Estimated by a model fitted to DFT

MnAl(001) (P4/mmm) on a PdSb2(110) (Pa-3) substrate by estimated r2SCAN+rVV10 -> interfacial work of separation 2.66 J/m^2
CoSn2(100) (I4/mcm) on a Ga(111) (Cmce) substrate by estimated r2SCAN+rVV10 -> interfacial work of separation 1.52 J/m^2
CdSe(0001)A (P6_3mc) on a SrCl2(111) (Fm-3m) substrate by estimated r2SCAN+rVV10 -> interfacial work of separation 0.56 J/m^2
Cu2ZnSiS4(010) (Pmn2_1) on a SrMg2As2(0001) (P-3m1) substrate by estimated r2SCAN+rVV10 -> interfacial work of separation 0.67 J/m^2
BaZrO3(100) (Pm-3m) on a Ba2ZrO4(001) (I4/mmm) substrate by estimated r2SCAN+rVV10 -> interfacial work of separation 2.73 J/m^2
Y2SiO5(001)–Pt(111) interface by estimated r2SCAN+rVV10 (remark: this method failed a lab check: a work of adhesion's change between two substrates) -> interfacial work of separation 1.19 J/m^2
Co2MnSi(110) (Fm-3m) on a ZrGe2(010) (Cmcm) substrate by estimated r2SCAN+rVV10 -> interfacial work of separation 3.26 J/m^2
MoP(0001) (P-6m2) on a CaSnO3(100) (Pnma) substrate by estimated r2SCAN+rVV10 (remark: this method failed a lab check: work of separation) -> interfacial work of separation 3.1 J/m^2
SrPd5(0001) (P6/mmm) on a NbGa3(001) (I4/mmm) substrate by estimated r2SCAN+rVV10 -> interfacial work of separation 4.03 J/m^2
P21/m ZrTe3(001) on P63/mmc Ti2GaN(0001) by estimated r2SCAN+rVV10 -> interfacial work of separation 2.42 J/m^2
Pm-3m YPd3(100) on P63/mmc Lu(10-10) by estimated r2SCAN+rVV10 -> interfacial work of separation 4.33 J/m^2
NiB(111) (Cmcm) on a Zn2V2O7(110) (C2/m) substrate by estimated r2SCAN+rVV10 (remark: this method failed a lab check: work of separation) -> interfacial work of separation 1.19 J/m^2